Estimated by a model fitted to DFT

At the surrogate r²SCAN+rVV10 level, Fm-3m LiI(100) with an Im-3m Li(111) overlayer (remark: this method failed a lab check: work of separation) shows a work of separation of 0.39 J/m².
At the surrogate r²SCAN+rVV10 level, Ibam Ba2ZnBi2(011) with a P-3m1 PtTe2(0001) overlayer (remark: this method failed a lab check: work of separation) shows a work of separation of 0.7 J/m².
At the surrogate r²SCAN+rVV10 level, Fm-3m CaS(100) with an I41md TaP(101) overlayer (remark: this method failed a lab check: work of separation) shows a work of separation of 0.61 J/m².
At the surrogate r²SCAN+rVV10 level, I4/mmm SnF4(001) with a Fm-3m Pt(100) overlayer (remark: this method failed a lab check: work of separation) shows a work of separation of 0.36 J/m².
According to surrogate r²SCAN+rVV10, Pna21 MgGeN2(010) with a Fd-3m YPt2(110) overlayer (remark: this method failed a lab check: work of separation) has a work of separation of 2.1 J/m².
According to surrogate r²SCAN+rVV10, Pm-3m Ti3InN(100) on Pm-3m TmTl(100) has a work of separation of 2.68 J/m².
According to surrogate r²SCAN+rVV10, RuAl(110) on Ta2C(01−11) (anti-CdI2 structure) (remark: this method has passed no lab check, and failed one on pairs that react) has a work of separation of 4.34 J/m².
At the surrogate r²SCAN+rVV10 level, Pm-3m TiIr3(110) with a Pm-3n Nb3Te(100) overlayer shows a work of separation of 5.4 J/m².
According to surrogate r²SCAN+rVV10, Os(0001) on Nb-ended Nb2AlC(0001) (211 MAX structure) (remark: this method has passed no lab check, and failed one on pairs that react) has a work of separation of 6.02 J/m².
At the surrogate r²SCAN+rVV10 level, P6/mmm TiB2(10-11) with an I41/amd Sn(100) overlayer shows a work of separation of 1.88 J/m².
At the surrogate r²SCAN+rVV10 level, P63/mmc Na3Sb(0001) with a P63/mmc NbSe2(0001) overlayer (remark: this method failed a lab check: work of separation) shows a work of separation of 0.76 J/m².
According to surrogate r²SCAN+rVV10, Pnma Ni2Si(101) with a P4/mmm TiAl(001) overlayer has a work of separation of 4.57 J/m².
According to surrogate r²SCAN+rVV10, R-3m PtCoO2(01-12) with a Pm-3m TmAu(110) overlayer has a work of separation of 3.29 J/m².
According to surrogate r²SCAN+rVV10, Pm-3m SrTl(100) on R-3m MoB2(10-14) has a work of separation of 2.12 J/m².
At the surrogate r²SCAN+rVV10 level, F-43m ZnSe(110) on Pm-3m SrTiO3(100) shows a work of separation of 0.56 J/m².
According to surrogate r²SCAN+rVV10, P6/mmm YSi2(11-20) on R-3m RbErS2(0001) (remark: this method failed a lab check: work of separation) has a work of separation of 0.32 J/m².
At the surrogate r²SCAN+rVV10 level, the MoN(0001)/Na(110) interface (remark: this method has passed no lab check, and failed one on pairs that react) shows a work of separation of 1.86 J/m².
According to surrogate r²SCAN+rVV10, Pbam PbZrO3(001) with a Fm-3m Fe3Si(110) overlayer (remark: this method failed a lab check: work of separation) has a work of separation of 1.81 J/m².
According to surrogate r²SCAN+rVV10, Fm-3m Rh(100) with a Pm-3m SrHg(110) overlayer has a work of separation of 3.04 J/m².
At the surrogate r²SCAN+rVV10 level, Fd-3m TiW(110) [bcc (110)] with a Pnma Ir2Si(010) overlayer shows a work of separation of 6.12 J/m².
At the surrogate r²SCAN+rVV10 level, Fm-3m NdTe(100) on C2/m Nb2Se(100) shows a work of separation of 1.24 J/m².
According to surrogate r²SCAN+rVV10, the TiSi(001)/Cu3Au(111) interface (remark: this method has passed no lab check, and failed one on pairs that react) has a work of separation of 2.83 J/m².
At the surrogate r²SCAN+rVV10 level, Fd-3m Bi2Sn2O7(110) on F-43m ScNiSb(110) shows a work of separation of 1.54 J/m².
According to surrogate r²SCAN+rVV10, Immm Ti3B4(001) on Pnnm PtO2(100) (remark: this method failed a lab check: work of separation) has a work of separation of 5.66 J/m².